monolayer WSi2N4 on ZrC(100) by ML-r2SCAN+rVV10 with HSE06 band edges (remark: this method failed a lab check) -> φBn 0.73 eV
non-crystalline 78.8SiO2·13.3Al2O3·7.9B2O3 by ML-r2SCAN with HSE06's shift (remark: a learned potential made the glass; this method failed a lab check) -> estimated optical band gap (Tauc) 7.06 eV